Formula & Space group & Functional & Lowest energy among non-FM spin configurations, referenced to FM [meV per magnetic atom] \\
\hline
Sr$_2$FeAs$_2$ & P-1, No. 2 & ML-r²SCAN & -170 \\
Fe$_2$SnSe$_5$ & Ima2, No. 46 & ML-r²SCAN+rVV10 & -374 \\
Cu$_2$Ni$_3$S$_4$ & C2, No. 5 & ML-r²SCAN+rVV10 & -12 \\
Pd$_3$Co$_6$AuGa$_2$ & P-3m1, No. 164 & ML-r²SCAN & 1 \\
CsBa$_3$Ir$_6$O$_{19}$ & R3, No. 146 & ML-r²SCAN & -10 \\
Mg3FeAl3Sb2 & P-62m & ML-r²SCAN & -59 \\
Rh$_{12}$Ru$_{12}$O$_{41}$ & I-4m2, No. 119 & ML-r²SCAN & -16 \\
Fe$_{11}$W(PO$_4$)$_8$ & P-1, No. 2 & ML-r²SCAN+U & -9 \\